Output of a DFT surrogate for known or invented materials (not simulated directly):

AgHf on amorphous HfO2, with 2 interfacial O atoms per nm²
functional: ML-r2SCAN
remark: a learned potential made the glass; this method failed a lab check
WF_eff: 3.61 eV

CaCuSF in P4/nmm, La on Ca's site, in the growth that favours it most
functional: ML-r2SCAN with HSE06 band edges
remark: further charges may be stable
formation energy with the Fermi level at midgap: 1.00 eV

Cd3Cr9S16 in No. 115, absolute temperature 300 K
functional: ML-r2SCAN+rVV10
κL (isotopically pure): 9.4 W/(m·K)

amorphous Sr47Al35Si18 oxide
functional: ML-r2SCAN
remark: a learned potential made the glass
formation energy E_f: -3.19 eV atom⁻¹